Formula, Symmetry, Theory, Result
Na3MoO4Cl, No. 62, ML-DFT-r2SCAN, κ_min 0.84 W m-1 K-1
CaGaSbSe, No. 160, ML-r2SCAN+rVV10, hole effective mass along c 1.19 m0